# Surrogate-model predictions for known or invented materials (not calculations)

Task: estimate the ML model of the study of adsorption in HSE06 (starting from r2SCAN+rVV10's structures) result for the orthorhombic Ga8Cu7In3(3 3 1) surface (Cmmm).
Answer: adsorption energy of CO by HSE06 -0.51 eV

Q: What does ML-RPBE give for the hexagonal ZrMn4Al8(10-10) surface (P6_3mc)?
A: The adsorption energy of O by RPBE is -1.77 eV.

Q: What does an ML model of the study of adsorption in HSE06 (starting from r2SCAN's structures) give for the orthorhombic Cu2GeTe3(1 3 0) surface (Imm2)?
A: The adsorption energy of CO by HSE06 is -0.57 eV.

Task: estimate the ML model of the study of adsorption in HSE06+D4 (starting from r2SCAN's structures) result for the tetragonal Sr2MgCrO6(1 0 1) surface (I4/m).
Answer: adsorption energy of H by HSE06+D4 -1.79 eV

Task: estimate the ML model of the study of adsorption in HSE06 (starting from r2SCAN's structures) result for the (310) surface of MgHf2Rh2 (P4/mbm).
Answer: adsorption energy of S by HSE06 -2.97 eV

Task: estimate the ML model of the study of adsorption in HSE06 (starting from r2SCAN+rVV10's structures) result for the (-211) surface of CaAuF6 (P-1).
Answer: adsorption energy of CO by HSE06 -0.43 eV

Task: estimate the ML model of the study of adsorption in HSE06 (starting from r2SCAN's structures) result for the (01-15) surface of HfZrN2 (R-3m).
Answer: adsorption energy of S by HSE06 -2.10 eV

Q: What does an ML model of the study of adsorption in HSE06 (starting from r2SCAN's structures) give for the orthorhombic SrLaCuS3(1 3 0) surface (Cmcm)?
A: The adsorption energy of S by HSE06 is 0.32 eV.

Q: What does an ML model of the study of adsorption in HSE06 (starting from r2SCAN's structures) give for the hexagonal Ti4SiC3(10-10) surface (P6_3/mmc)?
A: The adsorption energy of O by HSE06 is -1.58 eV.

Task: estimate the ML-r²SCAN result for the cubic ZrFe4Mg(1 0 0) surface (F-43m).
Answer: adsorption energy of H by r2SCAN -0.81 eV

Q: What does ML-RPBE give for the orthorhombic MnFeCu14(1 1 1) surface (Cmmm)?
A: The adsorption energy of C by RPBE is 3.03 eV.

Task: estimate the ML-RPBE result for the cubic LiPd6Pt(1 1 1) surface (Fm-3m).
Answer: adsorption energy of S by RPBE -1.62 eV

Q: What does an ML model of the study of adsorption in HSE06 (starting from r2SCAN's structures) give for the tetragonal Ta2IrAl3(1 1 0) surface (P4/mmm)?
A: The adsorption energy of OH by HSE06 is -1.52 eV.

Q: What does ML-RPBE give for the tetragonal Rb2BeGeTe4(1 0 1) surface (I-4)?
A: The adsorption energy of CO by RPBE is -0.28 eV.

Q: What does ML-RPBE give for the (110) surface of Zr4Au2B (Fd-3m)?
A: The adsorption energy of CH3 by RPBE is -0.15 eV.

Task: estimate the ML-RPBE result for the cubic GaPdSe(1 0 0) surface (P2_13).
Answer: adsorption energy of O by RPBE 1.04 eV

Q: What does ML-r²SCAN give for the hexagonal CaYGe3(0001) surface (P6_3/mmc)?
A: The adsorption energy of H by r2SCAN is -0.49 eV.

Q: What does ML-RPBE give for the (001) surface of La3Pd5 (P4/mmm)?
A: The adsorption energy of CO by RPBE is -1.00 eV.

Q: What does ML-RPBE give for the trigonal La3TaSi2As4W(0001) surface (P3m1)?
A: The adsorption energy of OH by RPBE is -1.20 eV.

Q: What does ML-RPBE give for the cubic Cu2ZrZn(1 1 0) surface (Fm-3m)?
A: The adsorption energy of O by RPBE is -2.30 eV.

Task: estimate the ML-RPBE result for the orthorhombic NbFeB2(0 0 1) surface (Amm2).
Answer: adsorption energy of H by RPBE -0.40 eV

Task: estimate the ML model of the study of adsorption in HSE06 (starting from r2SCAN's structures) result for the hexagonal CaLa5Ga3(10-10) surface (P6_3/mcm).
Answer: adsorption energy of H by HSE06 -1.01 eV

Q: What does ML-r²SCAN give for the (001) surface of Y3Sc3Nb2V6N2 (C2/m)?
A: The adsorption energy of HCOO by r2SCAN is -3.88 eV.

Task: estimate the ML-RPBE result for the orthorhombic LaRu2IrB2(1 0 0) surface (Cmmm).
Answer: adsorption energy of OH by RPBE -1.22 eV